Machine-learning estimates, not calculations

1. cubic HfRu (110) on a cubic ScPt (110) substrate: estimated r2SCAN+rVV10 work per unit area to separate the interface into two free surfaces 4.2 J/m2